| Formula | Symmetry | Theory | Mean electron mass [m_e] |
|---|---|---|---|
| Cl6 Fe1 Na1 Rb2 | Fm$\bar{3}$m | ML-r2SCAN+U | 8 |